Task: estimate the ML-r2SCAN with HSE06 band edges result for the Al_{Si} defect in tetragonal Cu2ZnSiS4 (copper zinc silicon sulfide) (space group I-42m, tetragonal) (remark: further charges may be stable).
Answer: (0/-) defect level above the top of the valence band 0.17 eV

Q: What does ML-HSE06 give for the Mg_{Ga} defect in orthorhombic Ga2Al2As2O9 (space group Pbam, orthorhombic) (remark: further charges may be stable)?
A: The (0/-) defect level above the top of the valence band is 0.81 eV.

Q: What does ML-r2SCAN+rVV10 with HSE06 band edges give for the Si_{As} defect in monoclinic AgSnAsTe3 (space group P21/m, monoclinic) (remark: further charges may be stable)?
A: The (0/-) defect level above the top of the valence band is 0.03 eV.

Task: estimate the ML-r2SCAN with HSE06 band edges result for Cr on Y's site in Y6HfTcSi8O28 (space group P1) (remark: further charges may be stable).
Answer: (0/-) defect level above the top of the valence band 2.56 eV

Task: estimate the ML-r2SCAN with HSE06 band edges result for the Sr_{Cs} defect in triclinic CsGd2TlC4O12 (space group P-1, triclinic) (remark: further charges may be stable).
Answer: (0/-) defect level above the top of the valence band 4.66 eV

Q: What does ML-HSE06 give for the V_{Zr} defect in orthorhombic Zr3Sn7O20 (space group Cmmm, orthorhombic) (remark: further charges may be stable)?
A: The (0/-) defect level above the top of the valence band is 1.74 eV.

Task: estimate the ML-HSE06 result for the Ta_{Ge} defect in orthorhombic AlGeTaO6 (space group Pbcn, orthorhombic) (remark: further charges may be stable).
Answer: (0/-) defect level above the top of the valence band 4.64 eV

Task: estimate the ML-r2SCAN with HSE06 band edges result for the As_{Se} defect in monoclinic Na2Se2 (sodium diselenide) (space group C2/m, monoclinic) (remark: further charges may be stable).
Answer: (0/-) defect level above the top of the valence band 1.43 eV

Task: estimate the ML-DD-RSH-CAM result for the V_{O} defect in orthorhombic Bi6Cr2O15 (space group Pna21, orthorhombic) (remark: further charges may be stable).
Answer: (0/-) defect level above the top of the valence band 3.54 eV

Task: estimate the ML-HSE06 result for the As_{S} defect in monoclinic Ca2Sn2S6 (space group P21/c, monoclinic) (remark: further charges may be stable).
Answer: (0/-) defect level above the top of the valence band 1.39 eV

Q: What does ML-r2SCAN+rVV10 with HSE06 band edges give for the H_{S} defect in monoclinic NbS4 (space group C2/c, monoclinic) (remark: further charges may be stable)?
A: The (0/-) defect level above the top of the valence band is 0.54 eV.

Task: estimate the ML-DD-RSH-CAM result for the V_{Mg} defect in tetragonal MgCdSi2Sb4 (space group I-4, tetragonal) (remark: further charges may be stable).
Answer: (0/-) defect level above the top of the valence band 0.12 eV